Machine-learning estimates, not calculations

ML-predicted r2SCAN+rVV10 gives P4/mmm CoPt(001) on Pm-3m LaAlO3(100) (remark: this method failed a lab check: work of separation) a work of separation of 2.5 J/m².
ML-predicted r2SCAN+rVV10 gives I4/m Zr5Te4(100) on Im-3m W(111) a work of separation of 2.5 J/m².
ML-predicted r2SCAN+rVV10 predicts that an orthorhombic V3B4(001)/B27-TiB(101) junction has a work of separation of 4.71 J/m².
ML-predicted r2SCAN+rVV10 predicts that a WC-type MoP(0001)/cubic ScPt3(110) junction has a work of separation of 4.94 J/m².
ML-predicted r2SCAN+rVV10 predicts that a δ-Ni2Si(101)/rhombohedral Bi4Te3(10-14) junction (remark: this method failed a lab check: work of separation) has a work of separation of 1.63 J/m².
ML-predicted r2SCAN+rVV10 predicts that a C15 YPt2(100)/cubic ScS(100) junction has a work of separation of 1.94 J/m².
ML-predicted r2SCAN+rVV10 predicts that a FeB-type ZrGe(010)/orthorhombic GeS(001) junction (remark: this method failed a lab check: work of separation) has a work of separation of 1.15 J/m².
ML-predicted r2SCAN+rVV10 gives La(111) on ScB2(10−11) (aluminium diboride structure) (remark: this method has passed no lab check, and failed one on pairs that react) a work of separation of 2.37 J/m².
ML-predicted r2SCAN+rVV10 gives a tetragonal MoSi2(001)/tetragonal K2UO4(001) junction (remark: this method failed a lab check: work of separation) a work of separation of 0.4 J/m².
ML-predicted r2SCAN+rVV10 predicts that a body-centered tetragonal In(001)/L12 CuAu3(110) junction has a work of separation of 2.34 J/m².
ML-predicted r2SCAN+rVV10 gives a B2 YAg(110)/SiC(110) [F-43m] junction (remark: this method failed a lab check: work of separation) a work of separation of 2.82 J/m².
ML-predicted r2SCAN+rVV10 gives a tetragonal Ta4N5(100)/cubic KCl(100) junction (remark: this method failed a lab check: work of separation) a work of separation of 0.67 J/m².
ML-predicted r2SCAN+rVV10 gives a hexagonal Pm(0001)/hexagonal ScB2(10-11) junction a work of separation of 2.6 J/m².
ML-predicted r2SCAN+rVV10 predicts that a cubic ScPt(110)/cubic GaN(110) junction (remark: this method failed a lab check: work of separation) has a work of separation of 3.59 J/m².
ML-predicted r2SCAN+rVV10 gives Fm-3m TbTe(100) on Fd-3m Si(100) (remark: this method failed a lab check: work of separation) a work of separation of 1.31 J/m².
ML-predicted r2SCAN+rVV10 predicts that a tetragonal Mo5Si3(110)/rock-salt LiI(110) junction (remark: this method failed a lab check: work of separation) has a work of separation of 0.8 J/m².